This document contains no calculations or measurements, only machine-learned estimates of what each named method would give. Some random noise has been added.

For the relaxed adhesion energy (work per area to split the interface, minimized over which surface keeps the impurity) of MoB2(10-14) coated with Au(001), with Cl at a dose of 4.3e14 cm^-2 at the boundary (remark: not checked against measurements), ML-estimated r2SCAN yields about 0.4 J m⁻².
Estimated work of separation (relaxed separated slabs minus the joined interface, per unit area, with the impurity on its preferred side) for Ta3N5(110) covered first with 3.6e14 H atoms per square centimetre and then with Mo(110) (remark: not checked against measurements) (ML-estimated r2SCAN): about 1.9 J m⁻².
With exchange and correlation described by ML-estimated r2SCAN, the interfacial work of separation (both surfaces relaxed, impurity retained by the one that binds it more strongly) for Re-terminated ReB2(0001) covered first with 2.3 atoms of Si per square nanometre and then with Pt(001) (remark: not checked against measurements) is 4.9 J m⁻².
The ML-estimated r2SCAN+rVV10 functional places the relaxed work of separation for Sb(0001)/ZnO(10-10) with Cl impurities at 9.9e14 cm⁻² between film and substrate (remark: this method failed a lab check: a work of adhesion's change between two substrates) at 0.4 J m⁻².
What does ML-estimated r2SCAN give for the relaxed work of separation (impurity left on the energetically preferred surface) of the Os(0001)/RuSi(110) junction incorporating 4.8e14 S atoms per square centimetre (remark: not checked against measurements)? 0.68 J m⁻².
The film-substrate work of separation (including relaxation, with the impurity remaining on the surface where it is more stable) obtained with ML-estimated r2SCAN+rVV10 for the interface between Au(111) and MgWO4(010) containing an amount of F equivalent to 2/3 ML (remark: this method failed a lab check: a work of adhesion's change between two substrates) is about 1.2 J m⁻².
In ML-estimated r2SCAN, the relaxed work of separation (impurity left on the energetically preferred surface) associated with ZnO(10-10) coated with Ir(111), with 8.0 atoms of N per square nanometre at the boundary (remark: not checked against measurements) is 0.4 J m⁻².
The entry for Cr(110) on NaTaO3(001) with F at a dose of 8.6e14 cm^-2 between them (remark: not checked against measurements) records the ML-estimated r2SCAN relaxed separation work (lower of the values for leaving the impurity on the film or on the substrate) as about 1.15 J m⁻².
